Values estimated by a neural network for possibly hypothetical materials

Calculations on orthorhombic hafnium titanium nickel oxide Hf2TiNi3O11 in No. 43 with ML-r2SCAN+U yield a predicted band gap of 0.45 eV.
Calculations on orthorhombic BeWGeN4 in No. 63 with ML-DFT-r2SCAN yield a predicted band gap of 0.62 eV.